Estimates from a network trained on simulations for known or invented materials (not calculations):

1. V in Ni at 650 K: ML-r2SCAN segregation free energy at grain boundaries (ΔF_seg) -0.19 eV